Learned estimates of DFT results for materials that may not exist:

[ML-HSE06] chalcopyrite AlGaP2, Al self-interstitial (remark: further charges may be stable): E(0/1−) - E_VBM = 2.3 eV
[ML-r²SCAN+rVV10 with HSE06 band edges] orthorhombic As2LaLi3 (Pbcn), As monovacancy (remark: further charges may be stable): E(0/1−) - E_VBM = 1.2 eV
[ML-DD-RSH-CAM] monoclinic As2GeSe4 (Cm), Ge-site Co (remark: further charges may be stable): E(0/1−) - E_VBM = 0.4 eV
[ML-HSE06] monoclinic As2AuGe2S9Sb (Pc), As-site C (remark: further charges may be stable): E(0/1−) - E_VBM = 0.8 eV
[ML-DD-RSH-CAM] monoclinic GaO4Ta (C2/m), O monovacancy (remark: further charges may be stable): E(0/1−) - E_VBM = 5.7 eV
[ML-r²SCAN with HSE06 band edges] monoclinic As4Ca3Ge2 (P2_1/c), As-site O (remark: further charges may be stable): E(0/1−) - E_VBM = 0.8 eV
[ML-HSE06] Sc2W3O12 (Pbcn), Cl on O's site (remark: further charges may be stable): E(0/1−) - E_VBM = 5.4 eV
[ML-r²SCAN+rVV10 with HSE06 band edges] CsTbZnSe3 (Cmcm), Mg on Tb's site (remark: further charges may be stable; 4f levels left out): E(0/1−) - E_VBM = 0.6 eV
[ML-HSE06] orthorhombic BKNa2O3 (Pmmn), O-site N (remark: further charges may be stable): E(0/1−) - E_VBM = 3.2 eV
[ML-r²SCAN with HSE06 band edges] trigonal AgF6MgRu (P-31c), F self-interstitial (remark: further charges may be stable): E(0/1−) - E_VBM = 1.3 eV
[ML-r²SCAN with HSE06 band edges] Bi2Si3O9 (P63/m), Al on Si's site (remark: further charges may be stable): E(0/1−) - E_VBM = 1.0 eV
[ML-r²SCAN+rVV10 with HSE06 band edges] AgMg2InSe4 (Cm), As on Se's site (remark: further charges may be stable): E(0/1−) - E_VBM = 0.6 eV
[ML-HSE06] tetragonal As5Co5Ta4 (I-4), As-site O (remark: further charges may be stable): E(0/1−) - E_VBM = 1.0 eV
[ML-HSE06] tetragonal Mg2SeTe (I-42d), Se-site F (remark: further charges may be stable): E(0/1−) - E_VBM = 2.6 eV
[ML-r²SCAN with HSE06 band edges] maricite-type AgMgO4V, O-site Cl (remark: further charges may be stable): E(0/1−) - E_VBM = 3.6 eV
[ML-r²SCAN with HSE06 band edges] Ag15Nb2V3S20 (P-42m), Mn on V's site (remark: further charges may be stable): E(0/1−) - E_VBM = 0.9 eV
[ML-HSE06] monoclinic Al2As3Ga (Cc), Ga-site Ni (remark: further charges may be stable): E(0/1−) - E_VBM = 0.4 eV
[ML-HSE06] wurtz-stannite Ag2CdGeS4, Cd-site Rh (remark: further charges may be stable): E(0/1−) - E_VBM = 1.5 eV
[ML-r²SCAN with HSE06 band edges] SrO (Fm-3m), Cl on O's site (remark: further charges may be stable): E(0/1−) - E_VBM = 5.1 eV
[ML-HSE06] monoclinic Ag3S2SbSe2 (C2), Se-site N (remark: further charges may be stable): E(0/1−) - E_VBM = 0.5 eV
[ML-r²SCAN+rVV10 with HSE06 band edges] CsBeScTe3 (Cmcm), Li on Be's site (remark: further charges may be stable): E(0/1−) - E_VBM = 0.0 eV
[ML-HSE06] Sc3Ga5O12 (Fdd2), C on O's site (remark: further charges may be stable): E(0/1−) - E_VBM = 3.1 eV
[ML-HSE06] orthorhombic CuF2O2Rb3 (Cmcm), F self-interstitial (remark: further charges may be stable): E(0/1−) - E_VBM = 1.1 eV
[ML-HSE06] half-Heusler PtSbY, Sb-site Cr (remark: further charges may be stable): E(0/1−) - E_VBM = 0.2 eV
[ML-HSE06] YCuO2 (P63/mmc), Ni on Cu's site (remark: further charges may be stable): E(0/1−) - E_VBM = 2.6 eV
[ML-r²SCAN with HSE06 band edges] trigonal As4Ca3Cu2Mg2 (P3m1), Mg-site Li (remark: further charges may be stable): E(0/1−) - E_VBM = 0.0 eV
[ML-HSE06] ZrO2 (Pca21), Ta on Zr's site (remark: further charges may be stable): E(0/1−) - E_VBM = 5.0 eV
[ML-r²SCAN with HSE06 band edges] monoclinic Ag2S3Si (P2_1/c), Ag monovacancy (remark: further charges may be stable): E(0/1−) - E_VBM = 0.2 eV
[ML-HSE06] Zn4O(AsO4)2 (P21/c), N on As's site (remark: further charges may be stable): E(0/1−) - E_VBM = 2.5 eV
[ML-r²SCAN with HSE06 band edges] IrF3 (R-3c), S on F's site (remark: further charges may be stable): E(0/1−) - E_VBM = 2.6 eV
[ML-HSE06] orthorhombic GeMgO3 (Cmcm), O-site N (remark: further charges may be stable): E(0/1−) - E_VBM = 2.6 eV
[ML-r²SCAN+rVV10 with HSE06 band edges] monoclinic K3Pb2S6U (C2/m), U monovacancy (remark: further charges may be stable): E(0/1−) - E_VBM = 0.9 eV